Values estimated by a neural network for possibly hypothetical materials

The (11-1) surface of NaScGe2O6 in C2/c (from the bulk band edges) was studied in ML-DFT-HSE06, where its ionization potential equals 8.21 eV.

The (0001) surface of Sr3Rh(CN)3 in P63/m (from the bulk band edges) was studied in ML-DFT-r2SCAN, where its ionization potential equals 2.71 eV.

ordered Li2FeSn0.5Ge0.5O4(10-1) surface in P-1, triclinic (from the bulk band edges) was studied in ML-DFT-HSE06, where its ionization potential equals 4.44 eV.

The (010) surface of Na2LiLa(BO3)2 in P21/c (from the bulk band edges) was studied in ML-DFT-HSE06, where its ionization potential equals 6.34 eV.

Within ML-DFT-r2SCAN, CsRbLiPO4(010) surface in Pnma, orthorhombic (from the bulk band edges) is found to have an ionization potential of 4.36 eV.

Gd4Ga4O11(010) surface in Pm, monoclinic (from the bulk band edges) was studied in ML-DFT-r2SCAN, where its ionization potential equals 3.61 eV.

Within ML-DFT-r2SCAN, K2LiMnO4(111) surface in C2/m, monoclinic (from the bulk band edges) is found to have an ionization potential of 4.03 eV.

KSr3WO6(02-21) surface in R-3c, rhombohedral (from the bulk band edges) was studied in ML-DFT-HSE06, where its ionization potential equals 2.48 eV.

AgMgZnF6(001) surface in C2/c, monoclinic (from the bulk band edges) was studied in ML-r2SCAN+U, where its ionization potential equals 8.01 eV.

The (001) surface of MgBe4Cd2HgTe8 in I-42m (from the bulk band edges) was studied in ML-DFT-HSE06, where its ionization potential equals 5.37 eV.

Within ML-r2SCAN+U, the (10-3) surface of Sr3V4(PO4)6 in P-1 (from the bulk band edges) is found to have an ionization potential of 5.68 eV.

The (111) surface of VSi2O2N3 in Cmcm (from the bulk band edges) was studied in ML-DFT-HSE06, where its ionization potential equals 6.95 eV.

CuCdSi3As5(110) surface in C2221, orthorhombic (from the bulk band edges) was studied in ML-DFT-r2SCAN, where its ionization potential equals 4.82 eV.

Ba5Er2Al2SiO13(011) surface in Fdd2, orthorhombic (from the bulk band edges) was studied in ML-DFT-HSE06 (remark: 4f levels left out), where its ionization potential equals 5.68 eV.

C8H24F6N7NiP(01-1) surface in P-1, triclinic (from the bulk band edges) was studied in ML-DFT-HSE06, where its ionization potential equals 5.49 eV.

Within ML-DFT-r2SCAN, the (11-2) surface of Na2Sc2ZrS6 in C2/m (from the bulk band edges) is found to have an ionization potential of 5.72 eV.

The (100) surface of SnTa2O3Cl8 in P-1 (from the bulk band edges) was studied in ML-r2SCAN+rVV10, where its ionization potential equals 8.15 eV.

Be6Nb2ZnN8(10-1) surface in C2, monoclinic (from the bulk band edges) was studied in ML-DFT-r2SCAN, where its ionization potential equals 5.30 eV.

Tl2Si2Se5(110) surface in C2/c, monoclinic (from the bulk band edges) was studied in ML-DFT-HSE06, where its ionization potential equals 5.58 eV.

SrPtTeO6(0001) surface in P312, trigonal (from the bulk band edges) was studied in ML-DFT-r2SCAN, where its ionization potential equals 3.87 eV.

Within ML-r2SCAN+rVV10, K3Au3As2(02-21) surface in R-3m, rhombohedral (from the bulk band edges) is found to have an ionization potential of 3.34 eV.

Within ML-r2SCAN+rVV10, NaLiMnSe2(10-13) surface in P3m1, trigonal (from the bulk band edges) is found to have an ionization potential of 4.68 eV.

sodium tetrathioarsenate(110) surface in Pmn21, orthorhombic (from the bulk band edges) was studied in ML-DFT-r2SCAN, where its ionization potential equals 5.29 eV.

Within ML-DFT-HSE06, HfSn2O6(103) surface in Pmmm, orthorhombic (from the bulk band edges) is found to have an ionization potential of 8.60 eV.